{"formula": "SmYZr2SiGe", "sg": "P4mm, #99", "xc": "ML-DFT-r2SCAN", "C33 [GPa]": 154}
{"formula": "Ge2V4O9", "sg": "P-62m, #189", "xc": "ML-r2SCAN+U", "C33 [GPa]": 198}
{"formula": "Hf3ThAl2InSn2", "sg": "Immm, #71", "xc": "ML-DFT-r2SCAN", "C33 [GPa]": 175}
{"formula": "Ti4Nb2In", "sg": "C2/m", "xc": "ML-DFT-r2SCAN", "C33 [GPa]": 178}
{"formula": "Rh3NiIn4", "sg": "P4/mmm", "xc": "ML-DFT-r2SCAN", "C33 [GPa]": 193}
{"formula": "TaP2Ir2Pd", "sg": "Pmc2_1, #26", "xc": "ML-DFT-r2SCAN", "C33 [GPa]": 353}
{"formula": "Ca12Zn5Ni", "sg": "Immm, #71", "xc": "ML-DFT-r2SCAN", "C33 [GPa]": 40}
{"formula": "Y6InGe2Sb2Te3", "sg": "I4/m, #87", "xc": "ML-r2SCAN+rVV10", "C33 [GPa]": 135}